Estimates, from a fitted model

For each compound: ML-estimated thermal conductivity [W/(m K)]; ML-estimated compression modulus [GPa]; ML-estimated melting point [K]; ML-estimated rigidity modulus [gigapascals]
MgBaSbS3F | 0.89 35.0 1165 20
Ag2SrSiSe4 | 0.499 44.6 1176 16
In3CsI10 | 0.341 10.2 566 5.5
ZnP | 3.11 80 1174 49
Pr2Ge2O7 [P4_1] | 1.89 126 1675 52
K0.0733Rb1.1487In5.187S7.591 | 1.28 39.2 1192 19
hafnium trifluoride (HfF3) | 20.3 59 1296 33
Ta2Cu3S11 [P21/c] | 2.79 33.7 1084 19
NaCs3S2 | 0.62 17.8 933 7.8
Sn2CdMgAs4 [I-4] | 3.65 55 998 24
Rb2Na6Li2Hf3F22 | 1.04 39.4 1007 22
La2SSe2 | 1.60 66 1868 31
S3SeZn4 | 8.0 74 1826 32
K2MnTe1.94Se0.06 | 1.17 18.9 1077 8
terbium trihydride (TbH3) | 6.2 85 1385 53
SrSe3 | 1.16 37.0 1073 22
Ca0.9Ba0.1H2O2 | 9.2 32.7 1001 21
Bi3ErSr4O10 | 1.15 61 1504 34
In7As4P3 | 15.6 62 1220 31
TlIrZr | 6.5 155 1732 52
W2AlLiO8 | 2.80 136 1370 63
Al0.1In0.9As | 7.8 61 1175 29
YAgO2 | 6.7 116 2044 34
SbTeS | 1.15 28.2 819 14